Estimates from a network trained on simulations for materials that may not exist (not calculations):

Calculations on MnSb$_{4}$Se$_{7}$ (C2/m, #12) with ML-HSE yield a predicted band gap of 0.75 eV.

Calculations on C$_{11}$H$_{14}$BCoF$_{4}$ (Cc, #9) with ML-HSE yield a predicted band gap of 4.04 eV.

Calculations on Cs$_{3}$(PF$_{6}$)Te (P4/mbm, #127) with ML-HSE yield a predicted band gap of 2.74 eV.

Calculations on Hf$_{4}$InGe$_{4}$ (R-3m, #166) with ML-HSE yield a predicted band gap of 0.00 eV.

With ML-HSE, we obtain for Al$_{2}$V$_{2}$SnPdO$_{8}$ (P321, #150) a predicted band gap of 1.69 eV.

With ML-DD-RSH-CAM, we obtain for MgTiO$_{3}$ (C2/m, #12) a predicted band gap of 6.58 eV.

Calculations on CoPdS$_{2}$ (Pmmm, #47) with ML-HSE yield a predicted band gap of 0.00 eV.

With ML-HSE, we obtain for Ag$_{4}$HgCl$_{8}$ (P-1, #2) a predicted band gap of 0.21 eV.

With ML-HSE, we obtain for RbSr$_{3}$Ti$_{5}$Ta$_{3}$O$_{21}$ (P-1, #2) a predicted band gap of 3.97 eV.

With ML-HSE, we obtain for TaNb$_{2}$O$_{7}$F (Pmmn, #59) a predicted band gap of 3.61 eV.

Calculations on BaAg$_{2}$ZnV$_{2}$O$_{8}$ (P-1, #2) with ML-HSE yield a predicted band gap of 4.03 eV.

Calculations on CeZr$_{11}$O$_{24}$ (P1, #1) with ML-HSE yield a predicted band gap of 3.82 eV.

Calculations on PbC (Fm-3m) with ML-HSE yield a predicted band gap of 0.00 eV.

Calculations on PbSiO$_{3}$ (R-3, #148) with ML-HSE06+D3 yield a predicted band gap of 3.92 eV.

Calculations on SbSeI (R-3, #148) with ML-HSE06+D3 yield a predicted band gap of 1.69 eV.

Calculations on Al$_{2}$HfS$_{5}$ (I4$_{1}$/amd, #141) with ML-HSE yield a predicted band gap of 1.75 eV.

With ML-HSE, we obtain for AgTaO3 (P21/c) a predicted band gap of 3.52 eV.

With ML-HSE06+D3, we obtain for In$_{8}$Te$_{12}$S$_{3}$ (C2/c, #15) a predicted band gap of 1.37 eV.

With ML-G0W0 with spin-orbit coupling, we obtain for Na$_{3}$BeTaO$_{5}$ (P-1, #2) a predicted band gap of 6.73 eV.

With ML-HSE, we obtain for Bi$_{2}$Mg$_{8}$Te$_{5}$ (P3m1, #156) a predicted band gap of 1.26 eV.

Calculations on NiRh2S2 (Ibam) with ML-HSE yield a predicted band gap of 0.00 eV.

Calculations on Ca2SrBi2 (P4/mbm) with ML-HSE yield a predicted band gap of 0.08 eV.

With ML-HSE, we obtain for Rb$_{4}$Ag$_{33}$Cl$_{2}$ (P-3, #147) a predicted band gap of 0.00 eV.

With an ML model of an optimally tuned hybrid with spin-orbit coupling, we obtain for Cu$_{2}$ZrO$_{4}$ (P2, #3) a predicted band gap of 2.61 eV.

With ML-HSE, we obtain for KSr$_{2}$YBr$_{8}$ (P2/m, #10) a predicted band gap of 5.23 eV.

With ML-HSE, we obtain for B$_{2}$Ti$_{2}$O$_{7}$ (C2/m, #12) a predicted band gap of 3.99 eV.

With an ML model of an optimally tuned hybrid with spin-orbit coupling, we obtain for La2NbO5 (C2/m) a predicted band gap of 2.15 eV.

With ML-HSE, we obtain for NaLi$_{2}$Mg$_{3}$As$_{2}$P (P-1, #2) a predicted band gap of 2.20 eV.

With ML-HSE, we obtain for K$_{3}$Cr(CO)$_{6}$ (P2/c, #13) a predicted band gap of 3.60 eV.

Calculations on KScCd$_{2}$S$_{4}$ (R-3m, #166) with ML-HSE yield a predicted band gap of 2.85 eV.

Calculations on InGaSeS (P3m1) with ML-G0W0 with spin-orbit coupling yield a predicted band gap of 1.77 eV.

Calculations on YNa3Cl6 (C2/m) with ML-HSE yield a predicted band gap of 6.55 eV.